At the ML-r²SCAN level, Tb₄CSe₃ [I4/mmm, tetragonal] shows a reflectance at 550 nm of 21 %.
According to ML-r²SCAN, Fe₄Pd₃Au [I4/mmm, tetragonal] has a reflectance at 550 nm of 60 %.